crystal; symmetry; system; theory; remark; result
trigonal Ge₃N₄; P31c; Cr substituting for Ge; an ML model of the study of a defect (r²SCAN, against HSE06's band edges); further charges may be stable; E_f(defect) at E_F = (E_V + E_C)/2 for the most favorable chemical potentials 1.26 eV
tetragonal KZnP; P4/nmm; native K interstitial, optimal growth conditions for forming the defect; ML-r²SCAN with HSE06 band edges; further charges may be stable; defect formation energy with E_F halfway between the VBM and CBM 2.66 eV
cubic ordered Hg₀.₇₅Cd₀.₂₅Te; P-43m; H interstitial; an ML model of the study of a defect (r²SCAN+rVV10, against HSE06's band edges); further charges may be stable; E_f(defect) at E_F = (E_V + E_C)/2 for the most favorable chemical potentials 1.28 eV
rhombohedral ZnTiO₃; R-3; Al substituting for Ti, optimal growth conditions for forming the defect; ML-r²SCAN with HSE06 band edges; further charges may be stable; defect formation energy with E_F halfway between the VBM and CBM 0.46 eV
triclinic K₂Au₂SnS₄; P-1; O substituting for S, optimal growth conditions for forming the defect; ML-r²SCAN+rVV10 with HSE06 band edges; further charges may be stable; defect formation energy with E_F halfway between the VBM and CBM 0.91 eV
monoclinic SrCaMgTeO₆; Pc; native Te interstitial, optimal growth conditions for forming the defect; ML-r²SCAN with HSE06 band edges; further charges may be stable; defect formation energy with E_F halfway between the VBM and CBM 6.41 eV
tetragonal SrSnO₃; I4₁/a; Sr-site vacancy, optimal growth conditions for forming the defect; ML-r²SCAN with HSE06 band edges; further charges may be stable; defect formation energy with E_F halfway between the VBM and CBM 3.35 eV
Hf3O3N2; Cmcm; N vacancy, in the growth that favours it most; ML-r²SCAN with HSE06 band edges; further charges may be stable; defect formation energy with E_F halfway between the VBM and CBM 1.69 eV
triclinic YPSe₃S; P-1; native Se interstitial, optimal growth conditions for forming the defect; ML-r²SCAN+rVV10 with HSE06 band edges; further charges may be stable; defect formation energy with E_F halfway between the VBM and CBM 1.09 eV
GaTaO4; I41md; interstitial Ta, in the growth that favours it most; ML-r²SCAN with HSE06 band edges; further charges may be stable; defect formation energy with E_F halfway between the VBM and CBM -0.80 eV
LiY8Cu3P4O8; P63mc; interstitial O, in the growth that favours it most; ML-r²SCAN with HSE06 band edges; further charges may be stable; defect formation energy with E_F halfway between the VBM and CBM 1.17 eV
orthorhombic Mg₂ZnO₃; Cmc2₁; N substituting for O, optimal growth conditions for forming the defect; ML-r²SCAN with HSE06 band edges; further charges may be stable; defect formation energy with E_F halfway between the VBM and CBM 3.07 eV
triclinic Ca₃As₂S₆; P-1; O substituting for As, optimal growth conditions for forming the defect; ML-r²SCAN+rVV10 with HSE06 band edges; further charges may be stable; defect formation energy with E_F halfway between the VBM and CBM 1.79 eV
rhombohedral GdSc₁₅O₂₄; R-3; Al substituting for Gd, optimal growth conditions for forming the defect; ML-r²SCAN with HSE06 band edges; further charges may be stable; defect formation energy with E_F halfway between the VBM and CBM 1.02 eV
tetragonal Ba₁₆Tl₇BiTe₈Se₂₀; P4/mbm; Zn substituting for Tl; an ML model of the study of a defect (r²SCAN+rVV10, against HSE06's band edges, with one trapped carrier's self-interaction removed); further charges may be stable; E_f(defect) at E_F = (E_V + E_C)/2 for the most favorable chemical potentials 0.56 eV
tetragonal Y₂Lu₂MoWO₁₂; P4₂/mnm; native Lu interstitial, optimal growth conditions for forming the defect; ML-r²SCAN with HSE06 band edges; further charges may be stable; defect formation energy with E_F halfway between the VBM and CBM 0.68 eV
cubic Si; Fd-3m; H interstitial, optimal growth conditions for forming the defect; ML-r²SCAN with HSE06 band edges; further charges may be stable; defect formation energy with E_F halfway between the VBM and CBM 2.14 eV
monoclinic C₁₅H₁₂N₂O₂; Cc; Sc substituting for C, optimal growth conditions for forming the defect; ML-r²SCAN with HSE06 band edges; further charges may be stable; defect formation energy with E_F halfway between the VBM and CBM 4.51 eV
rhombohedral SrGe₇O₈; R3m; O-on-Sr antisite, optimal growth conditions for forming the defect; ML-r²SCAN+rVV10 with HSE06 band edges; further charges may be stable; defect formation energy with E_F halfway between the VBM and CBM 2.30 eV
orthorhombic Ca₅Al₂As₆; Pbam; Mg substituting for Al; an ML model of the study of a defect (r²SCAN+rVV10, against HSE06's band edges); further charges may be stable; E_f(defect) at E_F = (E_V + E_C)/2 for the most favorable chemical potentials 0.02 eV
Ga3AlN4; Cm; Hg on Ga's site; an ML model of the study of a defect (r²SCAN, against HSE06's band edges); further charges may be stable; E_f(defect) at E_F = (E_V + E_C)/2 for the most favorable chemical potentials 4.38 eV
monoclinic CaGeSiO₅; C2/c; Sb substituting for Ge, optimal growth conditions for forming the defect; ML-r²SCAN with HSE06 band edges; further charges may be stable; defect formation energy with E_F halfway between the VBM and CBM -0.04 eV
tetragonal Ga₃Bi₅O₈I₄Cl₄; P4mm; Pb substituting for Bi; an ML model of the study of a defect (r²SCAN+rVV10, against HSE06's band edges, with one trapped carrier's self-interaction removed); further charges may be stable; E_f(defect) at E_F = (E_V + E_C)/2 for the most favorable chemical potentials 0.37 eV
orthorhombic CdBe₂Se₃; Fdd2; Cl interstitial; an ML model of the study of a defect (r²SCAN, against HSE06's band edges, with one trapped carrier's self-interaction removed); further charges may be stable; E_f(defect) at E_F = (E_V + E_C)/2 for the most favorable chemical potentials 2.79 eV